trigonal Bi1 Mo1 O8 Re1 (P3m1, No. 156)
functional: ML-r2SCAN+rVV10
electron effective mass m*: 2.73 m₀

monoclinic Ge9 P22 Pd1 Se13 (C2/c, No. 15)
functional: ML-r2SCAN+rVV10
electron effective mass m*: 1.35 m₀

orthorhombic F8 S1 (Cmcm, No. 63)
functional: ML-r2SCAN+rVV10
electron effective mass m*: 4.0 m₀

Ac5Br3Cl2O5 (C2/m)
functional: ML-r2SCAN+rVV10
electron effective mass m*: 0.53 m₀

monoclinic Cs1 Ni1 S3 (C2/m, No. 12)
functional: ML-r2SCAN+rVV10
electron effective mass m*: 2.8 m₀

trigonal Al4 N8 Si3 (P3m1, No. 156)
functional: ML-DFT (r2SCAN)
electron effective mass m*: 0.46 m₀

Ca3Fe2Zr2SiO12 (I41/acd)
functional: ML-r2SCAN+U
electron effective mass m*: 30 m₀

orthorhombic Ba1 Bi2 Mg4 Se1 Te7 (Cmcm, No. 63)
functional: ML-r2SCAN+rVV10
electron effective mass m*: 0.261 m₀